Estimates, from a fitted model

Columns: ML-estimated band gap [eV]; ML-estimated volume per atom V₀ [Å^3]; ML-estimated Debye characteristic temperature [K]; ML-estimated formation energy [eV/atom]
BiSrBO₄ 3.61 14.0 310 -2.4
KAu3Se0.3S1.7 1.92 25 110 -0.41
ErOF0.25Br0.75 (P4/nmm) 5.67 18.0 250 -3.5
Cu1.99Mg0.01SiO4 2.57 10.6 490 -1.8
AlBSO6 (P312) 8.05 10.6 620 -2.4
TlNbS3 0.87 23 200 -0.9
Pr₃RbGeO₇ 4.63 15.9 360 -3.1
Co2O6PY 3.44 11.5 480 -2.5
SnAgInSe₂S₂ 1.52 26 180 -0.49
Sn₃Cs₂Se₆ 1.65 34 140 -0.78
BiCsS₆ 1.70 28 170 -0.46
RbB0.7Al0.3S3 3.08 25 210 -0.9
La₂CaSrO₅ 5.06 16.0 400 -3.5
GaK₃N₂ 1.56 20 290 -0.26
InAg₁.₇₅Sb₅.₇₅Se₁₀.₄₅Te₀.₅₅ 0.91 26 170 -0.26
PbTe₀.₄₅Se₀.₃₅S₀.₁₂O₀.₀₈ 0.40 30 170 -0.46